Estimates, from a fitted model

Each compound, then its ML-estimated fundamental gap [eV]
In8FeS13 = 1.68
Zn0.92Cu2SiHg0.08Se4 = 1.99
CuCsRbCaBr6 = 2.04
P7Re3 = 0.61
As0.9In0.1S = 2.02
AgAlSr2S4 [I-42m, no. 121] = 2.82
TiAg3LiSe4 = 1.71
HfSiTe4 [Cmc21] = 0.81